Task: estimate the ML-HSE06 result for Si on As's site in Ba3(AsO4)2 (R-3m) (remark: further charges may be stable).
Answer: acceptor ionization energy (0/-) 1.32 eV

Task: estimate the ML-r2SCAN with HSE06 band edges result for a vacancy on the O sublattice in Be2 Ge1 N2 O1 (C2) (under the most favorable growth conditions for the defect) (remark: further charges may be stable).
Answer: formation energy ΔE_f with the Fermi level at the center of the bandgap 2.17 eV

Q: What does ML-r2SCAN+rVV10 give for the Be (0001)/LaAlO3 (11−20) (rhombohedral perovskite type) interface (remark: this method failed a lab check)?
A: The work of separation (WoS) is 1.19 J/m2.

Task: estimate the ML-r2SCAN+rVV10 with HSE06 band edges result for the tetragonal WSi2 (110)/monoclinic Ba2Bi2O5 (100) interface (remark: this method failed a lab check).
Answer: electron Schottky barrier 0.62 eV

Task: estimate the ML-HSE06 + spin-orbit coupling result for InAs/In0.5Ga0.5As on In0.5Al0.5As(001) (remark: this method failed a lab check).
Answer: barrier height for holes going from the first layer to the second layer 0.15 eV

Q: What does ML-r2SCAN give for a (0001)-oriented Ba1 P2 S8 Sr2 surface (R-3m)?
A: The IP is 4.62 eV.

Task: estimate the ML-RPBE result for the (100) surface of Nb14S5 (Pnma).
Answer: DFT (RPBE) adsorption energy for H* -0.99 eV

Task: estimate the ML-DD-RSH-CAM result for Sb on the Ge site in Ca2 Ge1 O4 (Pnma) (remark: further charges may be stable).
Answer: acceptor ionization energy (0/-) 5.84 eV

Q: What does ML-r2SCAN+rVV10 give for double-layer Li3TeO3(OH) (remark: this method failed a lab check)?
A: The interlayer separation energy is 0.290 J/m2.

Q: What does ML-r2SCAN+rVV10 give for a neutral O vacancy in CsSmSrO3 (Cmcm) (O-rich)?
A: The formation energy E_f is 6.47 eV.

Q: What does ML-r2SCAN+rVV10 give for a (116)-oriented In2 Li1 P1 Se2 surface (I-4m2)?
A: The surface energy σ is 0.67 J/m2.

Task: estimate the ML-r2SCAN result for a (20-1)-oriented U1 Y1 Zn2 surface (P21/m).
Answer: workfunction 3.29 eV

Q: What does ML-r2SCAN give for Ta solute in Al at 400 K?
A: The GB segregation free energy is -0.33 eV.

Task: estimate the ML-r2SCAN+rVV10 result for tetragonal Ba2ZrS4 (001) on top of cubic InTe (111) (remark: this method failed a lab check).
Answer: work of interfacial separation 0.56 J/m2

Q: What does ML-r2SCAN+rVV10 give for cubic LiH (100) on top of cubic TiC (100) (remark: this method failed a lab check)?
A: The work of interfacial separation is 1.09 J/m2.

Task: estimate the ML-r2SCAN+U result for Ac1 Mn2 O12 P3 (P-1).
Answer: effective hole mass 5.7 m_0

Q: What does ML-r2SCAN give for Cu6 Er2 S16 Si3 Sr1 Zn3 (Cmc21)?
A: The effective hole mass is 1.70 m_0.

Task: estimate the ML-HSE06 result for Gd1 In2 O4 (P21/m).
Answer: estimated band gap E_g 0.58 eV

Task: estimate the ML-r2SCAN with HSE06 band edges result for a vacancy on the O sublattice in Li4 O3 (Pm) (under the most favorable growth conditions for the defect) (remark: further charges may be stable).
Answer: formation energy ΔE_f with the Fermi level at the center of the bandgap 0.38 eV

Q: What does ML-r2SCAN give for Hf1 Sn2 Y1 (Cmcm)?
A: The ΔH_f is -0.53 eV atom⁻¹.

Task: estimate the ML-r2SCAN+rVV10 with HSE06 band edges result for 1L-MoSe2/Bi (0001) (remark: this method failed a lab check).
Answer: electron Schottky barrier 0.30 eV

Task: estimate the ML-r2SCAN result for a (10-14)-oriented Be4 C1 Cd1 N2 surface (R-3m).
Answer: IP 3.55 eV

Q: What does ML-r2SCAN give for amorphous Si79Al14Mo7 oxide (remark: a learned potential made the glass)?
A: The zero-frequency dielectric constant is 4.42.

Task: estimate the ML-r2SCAN+U result for a (001)-oriented Cu3 Fe4 O24 P6 surface (P-1).
Answer: surface energy σ 0.65 J/m2

Task: estimate the ML-r2SCAN result for a (10-13)-oriented Cu2 In1 S1 Se2 surface (P-3m1).
Answer: workfunction 5.31 eV

Q: What does ML-r2SCAN give for amorphous Hf70Y26Mg4 oxynitride with 43% N (remark: a learned potential made the glass)?
A: The zero-frequency dielectric constant is 22.6.

Task: estimate the ML-r2SCAN result for Ag6 Co2 Ge5 Sc2 (R3).
Answer: modulus of elasticity in shear 30.8 GPa

Task: estimate the ML-HSE06 + spin-orbit coupling result for the Al0.375Ga0.625As0.75P0.25/In0.3125Ga0.6875As0.75Sb0.25 heterojunction grown on InAs(110) (remark: this method failed a lab check).
Answer: barrier height for electrons going from the first layer to the second layer -0.30 eV

Task: estimate the ML-r2SCAN with HSE06 band edges result for Zr on La's site in LaScO3 (Pnma) (remark: further charges may be stable).
Answer: E(+/0) - E_VBM 4.97 eV

Q: What does ML-r2SCAN give for VRh on a BAs (001) substrate?
A: The interfacial energy per unit area (γ_int) is 0.76 J/m2.

Q: What does ML-r2SCAN+rVV10 with HSE06 band edges give for the orthorhombic OsSb2 (110)/cubic Ge (100) heterointerface, lattice match 4?
A: The barrier height for holes going from the film to the substrate is -0.88 eV.

Q: What does ML-r2SCAN+rVV10 give for orthorhombic Ta3N5 (001) on top of orthorhombic In4Te3 (010) (remark: this method failed a lab check)?
A: The work of interfacial separation is 0.60 J/m2.